Task: estimate the ML-r2SCAN+rVV10 and r2SCAN result for hafnium molybdenum oxide (HfMo2O8) (space group P-3m1).
Answer: frequency ω of the strongest infrared-active mode 749 1/cm

Task: estimate the ML-r2SCAN meta-GGA result for Mg3PbO2(BO3)2 (space group C2/m).
Answer: frequency ω of the strongest infrared-active mode 1289 1/cm

Task: estimate the ML-r2SCAN and PBEsol+U result for ZnAlAsS (space group Cc).
Answer: frequency ω of the strongest infrared-active mode 396 1/cm

Task: estimate the ML-r2SCAN+rVV10 and r2SCAN result for Y3SbTe6 (space group R-3m).
Answer: frequency ω of the strongest infrared-active mode 125 1/cm

Task: estimate the ML-r2SCAN meta-GGA result for Ba2LaPaS6 (space group P21/c).
Answer: frequency ω of the strongest infrared-active mode 234 1/cm

Task: estimate the ML-r2SCAN+U and HSE06 result for ReSbF4 (space group I41/amd).
Answer: frequency ω of the strongest infrared-active mode 355 1/cm

Task: estimate the ML-r2SCAN+rVV10 and r2SCAN result for Cs2Pt3Se4 (space group Fmmm).
Answer: frequency ω of the strongest infrared-active mode 190 1/cm

Q: What does ML-r2SCAN+U and HSE06 give for Zr3Mn3NiBi6W2O25 (space group Ima2)?
A: The frequency ω of the strongest infrared-active mode is 347 1/cm.

Q: What does ML-r2SCAN meta-GGA give for potassium zinc oxide (K2Zn3O4) (space group C2/c)?
A: The frequency ω of the strongest infrared-active mode is 377 1/cm.

Q: What does ML-r2SCAN meta-GGA give for Ba2Ca3V4B6O24 (space group R-3)?
A: The frequency ω of the strongest infrared-active mode is 1176 1/cm.

Task: estimate the ML-r2SCAN meta-GGA result for C2WO4(SiO4)2 (space group Pbcn).
Answer: frequency ω of the strongest infrared-active mode 1334 1/cm

Task: estimate the ML-r2SCAN+U and HSE06 result for calcium aluminum vanadium oxide (Ca2AlVO5) (space group Cm).
Answer: frequency ω of the strongest infrared-active mode 597 1/cm

Task: estimate the ML-r2SCAN+U and HSE06 result for LiCo2As3O10 (space group P21/m).
Answer: frequency ω of the strongest infrared-active mode 807 1/cm

Task: estimate the ML-r2SCAN meta-GGA result for Ca2Mg3Cd3C8S24 (space group P-6m2).
Answer: frequency ω of the strongest infrared-active mode 1138 1/cm

Q: What does ML-r2SCAN+rVV10 and r2SCAN give for barium calcium selenide (BaCaSe2) (space group P-3m1)?
A: The frequency ω of the strongest infrared-active mode is 164 1/cm.

Q: What does ML-r2SCAN and HSE06 give for barium lithium fluoride (BaLiF6) (space group P-1)?
A: The frequency ω of the strongest infrared-active mode is 346 1/cm.

Task: estimate the ML-r2SCAN+rVV10 and r2SCAN result for GeLa2Te2S2 (space group C2).
Answer: frequency ω of the strongest infrared-active mode 216 1/cm

Q: What does ML-r2SCAN and HSE06 give for FrPd2F5 (space group Imma)?
A: The frequency ω of the strongest infrared-active mode is 518 1/cm.

Task: estimate the ML-r2SCAN meta-GGA result for SrSbF7 (space group P-1).
Answer: frequency ω of the strongest infrared-active mode 598 1/cm

Task: estimate the ML-r2SCAN meta-GGA result for Zn2ScSbO6 (space group Pc).
Answer: frequency ω of the strongest infrared-active mode 425 1/cm

Task: estimate the ML-r2SCAN meta-GGA result for Bi2Pd(SO3)4 (space group P2_1/c).
Answer: frequency ω of the strongest infrared-active mode 950 1/cm

Task: estimate the ML-r2SCAN meta-GGA result for HfW2O8 (space group P213).
Answer: frequency ω of the strongest infrared-active mode 814 1/cm

Task: estimate the ML-r2SCAN+rVV10 and r2SCAN result for yttrium silver sulfide (YAgS2) (space group Pnma).
Answer: frequency ω of the strongest infrared-active mode 213 1/cm

Q: What does ML-r2SCAN+rVV10 and r2SCAN give for LiMg4As2P (space group C2)?
A: The frequency ω of the strongest infrared-active mode is 300 1/cm.

Q: What does ML-r2SCAN+U and HSE06 give for Na3Mn(SiO3)(VO4) (space group P2_1/m)?
A: The frequency ω of the strongest infrared-active mode is 920 1/cm.

Q: What does ML-r2SCAN+rVV10 and r2SCAN give for Ca4SnSe5 (space group I4)?
A: The frequency ω of the strongest infrared-active mode is 161 1/cm.

Q: What does ML-r2SCAN+U and HSE06 give for silver nickel gallium fluoride (AgNiGaF6) (space group P-31c)?
A: The frequency ω of the strongest infrared-active mode is 422 1/cm.

Q: What does ML-PBEsol+U give for Mg2Br7O18 (space group P-1)?
A: The frequency ω of the strongest infrared-active mode is 677 1/cm.

Task: estimate the ML-r2SCAN meta-GGA result for Co2SiGe3Te2Se5 (space group I-42m).
Answer: frequency ω of the strongest infrared-active mode 333 1/cm

Q: What does ML-r2SCAN meta-GGA give for strontium magnesium bismuth oxide (SrMgBi2O5) (space group P2_1/c)?
A: The frequency ω of the strongest infrared-active mode is 329 1/cm.

Task: estimate the ML-r2SCAN+U and HSE06 result for V2Ge4O11 (space group P-1).
Answer: frequency ω of the strongest infrared-active mode 678 1/cm

Task: estimate the ML-r2SCAN+rVV10 and r2SCAN result for ZnIn2Te2Se2 (space group C2).
Answer: frequency ω of the strongest infrared-active mode 193 1/cm